Crystal & Symmetry & System & Method & Remark & Result \\
\hline
ScHfZnIn & P4mm & - & ML-r²SCAN & - & estimated energy gap 0.0 eV \\
ordered Mg0.5Zn0.5Pt2 & Immm & - & ML-r²SCAN & - & ħω_p 5.3 eV \\
Zr3BN5 & Pnma & - & ML-HSE & - & high-frequency dielectric constant 7.7 \\
AlSi8Sb(01-15) surface & R3m & - & ML-r2SCAN+rVV10 & - & surface energy σ 1.4 J/m^2 \\
FeMoO4F & P4/nmm & at 300 K & ML-r2SCAN+U & - & isotopically pure κ_ph 3 W/mK \\
glassy In-Zn-Al-O (cation ratio In:Zn:Al = 40:33:27) & - & - & ML-r2SCAN+rVV10 & a learned potential made the glass & formation energy -2.1 eV atom⁻¹ \\
TbPtP (terbium platinum phosphide) & Pnma & - & ML-r²SCAN & - & electrical resistivity at 300 K 62 uOhm cm \\
intermetallic ScAu4(1 2 1) surface & I4/m & - & ML-r²SCAN & - & work function Φ 4.6 eV \\